# Approximate values from a learned model

Calculations on NiZn on 4H-SiC(0001) with ML-r2SCAN with HSE06 band edges (remark: this method failed a lab check) yield an n-type Schottky barrier height of 1.37 eV.
Calculations on Ba2(BO3)Br (P1) with ML-r2SCAN0 yield a static k value of 8.9.